Sr₆TaTiO₆(100) surface [P4/mbm, tetragonal] | ML-DFT-r2SCAN | surface energy: 0.61 J m⁻²